ML-r²SCAN with HSE06 band edges predicts that Zn on B's site in CaB4O7 (Pmn21) (remark: further charges may be stable) has a (0/-) level relative to the valence band maximum of 1.87 eV.
ML-r²SCAN with HSE06 band edges predicts that N on O's site in Ba4Sb2O9 (P63/m) (remark: further charges may be stable) has a (0/-) level relative to the valence band maximum of 2.12 eV.
ML-HSE predicts that a sulfur vacancy (VS) in Ni$_2$FeSiS$_4$ (Pmn2$_1$, #31) (remark: further charges may be stable) has a (0/-) level relative to the valence band maximum of 1.32 eV.
ML-r²SCAN+rVV10 with HSE06 band edges gives antisite iron on the sulfur sublattice (Fe$_\text{S}$) in V$_3$Fe$_6$Te$_8$S$_4$ (P$\bar{1}$, #2) (remark: further charges may be stable) a (0/-) level relative to the valence band maximum of 0.57 eV.
ML-r²SCAN with HSE06 band edges gives a native boron interstitial (B$_\text{i}$) in K$_3$BP$_2$ (P2$_1$/c, #14) (remark: further charges may be stable) a (0/-) level relative to the valence band maximum of 1.75 eV.
ML-r²SCAN with HSE06 band edges predicts that chlorine substituting for oxygen (ClO) in BaMo$_4$O$_8$(PO$_4$)$_2$ (I$\bar{4}$2m, #121) (remark: further charges may be stable) has a (0/-) level relative to the valence band maximum of 2.28 eV.
ML-HSE predicts that arsenic substituting for sulfur (AsS) in SrB$_2$S$_4$ (P2$_1$/c, #14) (remark: further charges may be stable) has a (0/-) level relative to the valence band maximum of 1.55 eV.
ML-DD-RSH-CAM gives carbon substituting for arsenic (CAs) in MgAs$_2$ (I4$_1$22, #98) (remark: further charges may be stable) a (0/-) level relative to the valence band maximum of 0.66 eV.
ML-r²SCAN with HSE06 band edges gives a sulfur vacancy (VS) in CuAlSeS (I2$_1$2$_1$2$_1$, #24) (remark: further charges may be stable) a (0/-) level relative to the valence band maximum of 1.91 eV.
ML-r²SCAN+rVV10 with HSE06 band edges predicts that Cd on As's site in Cd4SnAs2Se3 (I-4m2) (remark: further charges may be stable) has a (0/-) level relative to the valence band maximum of 0.81 eV.
ML-HSE gives magnesium substituting for scandium (MgSc) in Sr$_2$BiScO$_6$ (P2$_1$/c, #14) (remark: further charges may be stable) a (0/-) level relative to the valence band maximum of 0.72 eV.
ML-r²SCAN with HSE06 band edges gives a potassium vacancy (VK) in K$_3$Y(NbO$_4$)$_2$ (P2$_1$, #4) (remark: further charges may be stable) a (0/-) level relative to the valence band maximum of 1.24 eV.
ML-r²SCAN+rVV10 with HSE06 band edges gives antisite gold on the hafnium sublattice (AuHf) in Hf$_3$Au$_3$Bi$_4$ (I$\bar{4}$3d, #220) (remark: further charges may be stable) a (0/-) level relative to the valence band maximum of 0.15 eV.
ML-HSE gives an oxygen vacancy (VO) in La$_3$GaO$_6$ (Cmc2$_1$, #36) (remark: further charges may be stable) a (0/-) level relative to the valence band maximum of 4.94 eV.
ML-r²SCAN with HSE06 band edges gives carbon substituting for oxygen (CO) in Mg$_2$ZnSe$_2$O (Cmc2$_1$, #36) (remark: further charges may be stable) a (0/-) level relative to the valence band maximum of 1.99 eV.
ML-HSE predicts that nitrogen substituting for oxygen (NO) in Sr$_7$Hf(BO$_3$)$_6$ (R$\bar{3}$, #148) (remark: further charges may be stable) has a (0/-) level relative to the valence band maximum of 2.28 eV.
ML-r²SCAN with HSE06 band edges predicts that niobium substituting for tungsten (NbW) in Mg$_3$WO$_6$ (R$\bar{3}$, #148) (remark: further charges may be stable) has a (0/-) level relative to the valence band maximum of 1.19 eV.
ML-r²SCAN with HSE06 band edges gives nitrogen substituting for oxygen (NO) in Li$_2$PdO$_2$ (Immm, #71) (remark: further charges may be stable) a (0/-) level relative to the valence band maximum of 2.22 eV.
ML-HSE predicts that Li on Mg's site in Cu2MgSiTe4 (I-42m) (remark: further charges may be stable) has a (0/-) level relative to the valence band maximum of 0.05 eV.
ML-DD-RSH-CAM gives antisite nitrogen on the gallium sublattice (NGa) in gallium mononitride (GaN) (P6$_3$mc, #186) (remark: further charges may be stable) a (0/-) level relative to the valence band maximum of 2.73 eV.
ML-r²SCAN+rVV10 with HSE06 band edges gives Nb on Mo's site in WMoSe4 (P-6m2) (remark: further charges may be stable) a (0/-) level relative to the valence band maximum of 0.09 eV.
ML-HSE predicts that Sb on Se's site in Zn8Se7S (F-43m) (remark: further charges may be stable) has a (0/-) level relative to the valence band maximum of 0.97 eV.
ML-HSE gives nitrogen substituting for oxygen (NO) in ScYO$_2$(O$_2$) (Cm, #8) (remark: further charges may be stable) a (0/-) level relative to the valence band maximum of 2.63 eV.
ML-HSE predicts that Li on Mg's site in Mg2SnGeN4 (Pmn21) (remark: further charges may be stable) has a (0/-) level relative to the valence band maximum of 0.84 eV.